However they are worded, all statements below give machine-learned estimates of the named method's results, not calculations or measurements. Some random noise has been added.

Q: What is the estimated r2SCAN+rVV10 relaxed work of separation for Sb(0001) in contact with TaN-ended TaN(11-21) (ε-TaN structure) across an interface containing 3.6 atoms of N per square nanometre (remark: this method has passed no lab check, and failed one on pairs that react)? A: about 0.54 J/m2.
For reference, the estimated r2SCAN interfacial work of separation (both surfaces relaxed, impurity retained by the one that binds it more strongly) for the Ag(001)/Al-ended 211 MAX-type Ti2AlN(0001) boundary decorated with Cl at a coverage of 0.55 ML (remark: not checked against measurements) is 0.23 J/m².
Estimated r2SCAN | Sr(111) on Ta-ended ε-Fe2N-type Ta2N(10-11) with an amount of Cl equivalent to 1.57 ML where the two meet (remark: not checked against measurements) | work of separation | about 0.9 J/m²
Applied to a layer of In(101) on a substrate of Si2N2O(010) (sinoite structure) with Zr at an areal density of 9.3 nm^-2 sandwiched between them (remark: this method failed its lab check), estimated r2SCAN+rVV10 gives the relaxed separation work as 2.93 J/m².
In this work, the relaxed work of separation (impurity left on the energetically preferred surface) for a layer of Al(111) on a substrate of molybdenum disilicide-type MoSi2(001) with 7.3 Cl atoms per square nanometre sandwiched between them (remark: not checked against measurements) at the estimated r2SCAN level is 0.27 J/m2.
Estimated work of separation (relaxed separated slabs minus the joined interface, per unit area, with the impurity on its preferred side) for Cd(0001)/NiGe(111) (MnP structure) with S at a dose of 1.2e15 cm^-2 between film and substrate (remark: not checked against measurements) (estimated r2SCAN): about 0.7 J/m2.
According to estimated r2SCAN, the relaxed work of adhesion for a film of Rh(111) on tetragonal zirconia-type HfO2(001) with F impurities at 1.2e15 cm⁻² at the interface (remark: not checked against measurements) equals 0.51 J/m2.
Note on TeO2(101) (paratellurite structure) coated with Pt(001), with Al at 1/2 monolayer coverage at the boundary (remark: not checked against measurements): interfacial work of separation with estimated r2SCAN is 2.4 J/m2.
For the W(110)/matlockite-type LaOBr(001) boundary decorated with Si at a coverage of 0.92 ML (remark: this method failed a lab check: a work of adhesion's change between two substrates), the relaxed separation energy per unit area at the estimated r2SCAN+rVV10 level of theory is 0.34 J/m².
The estimated r2SCAN number for the relaxed film-substrate work of separation of the Sb(0001)/X1 oxyorthosilicate-type La2SiO5(100) boundary decorated with Si impurities at 4.8e14 cm⁻² (remark: not checked against measurements) is 0.5 J/m².
